Surrogate-model predictions

ML-HSE06 run on InGaZnO4 in P2/m, N at a site normally held by O in the first coordination shell of P occupying one Ga site, an ordered alloy finished: binding energy (positive if they attract) (N_O(-1) + P_Ga(+2) → N_O–P_Ga(+1)) = 1.5 eV
estimated HSE06 run on diamond-cubic Ge in Fd-3m, Pd in place of one Ge atom next to an extra, interstitial Ge atom finished: defect-pair binding energy for Pd_Ge(0) + Ge_i(+2) → Pd_Ge–Ge_i(+2) = 1.39 eV
surrogate HSE06 run on o-HfO2 in Pca21, nearest-neighbour configuration of substitutional Zr on the Hf site and one W atom in place of a host Hf atom finished: pair binding energy (W_Hf(-1) + Zr_Hf(0) → W_Hf–Zr_Hf(-1)) = 0.02 eV
ML-HSE06 run on ZB InP, Sb on the In sublattice with a single K interstitial as its nearest neighbour finished: fixed-charge binding energy for Sb_In(+2) + K_i(+1) → Sb_In–K_i(+3) = -0.64 eV
estimated HSE06 run on beta-Ga2O3 in C2/m, extra Cl atom between lattice sites in the first coordination shell of Li at an interstitial site finished: binding energy of the pair in charge state +1 = 0.28 eV
ML-predicted HSE06 run on HfSiO4 in I41/amd, complex of barium replacing a silicon atom and tellurium substituting for oxygen finished: binding energy (positive if they attract) (Ba_Si(0) + Te_O(+2) → Ba_Si–Te_O(+2)) = 4.29 eV
estimated HSE06 run on 4H-SiC, Ga_Si-Cr_i complex finished: fixed-charge binding energy (q = -1) = 0.21 eV
surrogate HSE06 run on HfZrO4 in Pc, Lu_Hf substitution beside an In_Hf substitution, an ordered alloy finished: binding energy (positive if they attract) (Fermi level at the conduction band's bottom) = -0.15 eV
ML-estimated HSE06 run on zinc-blende GaAs, Li interstitial with a vacancy on the As sublattice as its nearest neighbour finished: binding energy for v_As(-1) + Li_i(+1) + 2 e⁻ → v_As–Li_i(-2) = 0.98 eV
ML-predicted HSE06 run on wurtzite AlN, Fe_Al substitutional defect directly beside a single Ca atom replacing Al finished: equilibrium binding energy at the conduction band's bottom = -0.43 eV
ML-estimated HSE06 run on alpha-Al2O3 in R-3c, nearest-neighbour configuration of substitutional Ti on the Al site and an extra Li atom between lattice sites finished: binding energy (positive if they attract) (Fermi level at the valence band's top) = -0.38 eV
ML-HSE06 run on bixbyite In2O3, complex of Nb on the In sublattice and substitutional Ge on the In site at nearest-neighbour separation finished: binding energy with the Fermi level at the host's own trapped hole's level = -0.48 eV